two-layer Cr(OH)2 slab by ML-r2SCAN+rVV10 (remark: this method failed a lab check) -> work of separation 0.701 J/m²
two-layer GeBi2Se4 slab by ML-r2SCAN+rVV10 (remark: this method failed a lab check) -> work of separation 0.302 J/m²
bilayer AlS by ML-r2SCAN+rVV10 (remark: this method failed a lab check) -> work of separation 0.225 J/m²
bilayer GeS2O6 by ML-r2SCAN+rVV10 (remark: this method failed a lab check) -> work of separation 0.346 J/m²
two-layer CrGeTe3 slab by ML-r2SCAN+rVV10 (remark: this method failed a lab check) -> work of separation 0.286 J/m²
two-layer AcAgAs2Se6 slab by ML-r2SCAN+rVV10 (remark: this method failed a lab check) -> work of separation 0.296 J/m²
two-layer WCu2Te4 slab by ML-r2SCAN+rVV10 (remark: this method failed a lab check) -> work of separation 0.338 J/m²
two-layer VGeBr3 slab by ML-r2SCAN+rVV10 (remark: this method failed a lab check) -> work of separation 0.211 J/m²
two-layer CsHg5F11 slab by ML-r2SCAN+rVV10 (remark: this method failed a lab check) -> work of separation 0.478 J/m²
two-layer MnTeSe slab by ML-r2SCAN+rVV10 (remark: this method failed a lab check) -> work of separation 0.369 J/m²
two-layer TcO3F slab by ML-r2SCAN+rVV10 (remark: this method failed a lab check) -> work of separation 0.277 J/m²
two-layer Al2Te3 slab by ML-r2SCAN+rVV10 (remark: this method failed a lab check) -> work of separation 0.221 J/m²